{"formula": "amorphous Hf0.9Al0.1O1.95 on Si", "xc": "ML-r2SCAN with hybrid band edges", "remark": "a learned potential made the glass; this method failed a lab check", "ΔE_c (insulator relative to the semiconductor) [eV]": 1.55}
{"formula": "interface between Cu3Au(111) and Si2N2O(110) (sinoite structure)", "xc": "ML-r2SCAN+rVV10 with HSE06 band edges", "Schottky barrier to the conduction band [eV]": 4.34}
{"formula": "amorphous SiO2/HfO2 with an oxide layer of 75% Nd and 25% Hg", "xc": "ML-r2SCAN", "remark": "a learned potential made the glass; this method failed a lab check; the HfO2 is largely crystalline", "threshold-voltage change (ΔV_TH) [V]": -0.759}
{"formula": "WGeAs", "sg": "C2/m", "xc": "ML-r2SCAN, quasi-harmonic to first order", "direction-averaged linear expansion coefficient α_L(300 K) computed with the r2SCAN functional [10⁻⁶/K]": 6.6}